Ta-Cu compound TaCu2 in P6/mmm by ML-r²SCAN -> shear modulus G 89 GPa
BaMg2Al2 in I4/mmm by ML-r²SCAN -> shear modulus G 28 GPa
Cd2GeTeSe3 in P1 by ML-r2SCAN+rVV10 -> shear modulus G 16 GPa
SmAuGa in P4/mmm by ML-r²SCAN -> shear modulus G 40 GPa